ML estimates for materials that may not exist (not calculations).

MgSc$_2$O$_4$ (101) surface (P2$_1$/m) by ML-r2SCAN meta-GGA -> ionization potential 6.1 eV
AgW$_6$V (Cmmm) by ML-r2SCAN meta-GGA -> plasma frequency 4.5 eV
InTa$_3$N$_6$ (P2$_1$2$_1$2) by ML-r2SCAN meta-GGA -> mean electron effective mass 0.7 electron masses
Sr$_3$MnFeO$_6$ (Cmcm) by ML-r²SCAN+U -> hole mass 4 m_e
CdScTeS (I4/mmm) by ML-r²SCAN+rVV10 -> estimated band gap 0.0 eV
Cu$_3$TaS$_4$(100) (P-43m) grown on ScBO$_3$(10-11) (R-3c) by ML-r²SCAN+rVV10 (remark: this method failed a lab check) -> work of separation 0.8 J/m²
InAlP$_2$(001) contacted by NiAs$_2$ by ML-r2SCAN meta-GGA -> interface energy 0.9 J/m²
BNH$_2$ (Pmc2$_1$), B self-interstitial ($\mathrm{B_{i}}$) by ML-HSE06 hybrid DFT (remark: further charges may be stable) -> transition level above valence band (+1/0) 3.4 eV
C$_{11}$Se$_{11}$O$_2$ (I-4m2) by ML-HSE06 hybrid DFT -> estimated band gap 2.0 eV
MgCd3Se4 (P-43m), In on Cd's site by ML-DD-RSH-CAM (remark: further charges may be stable) -> transition level above valence band (+1/0) 2.6 eV
Fe$_2$TiSi (Fm-3m) by ML-r2SCAN meta-GGA -> electronic permittivity 24
TaV$_5$S$_2$ (Immm) by ML-r2SCAN meta-GGA -> shear modulus 91 GPa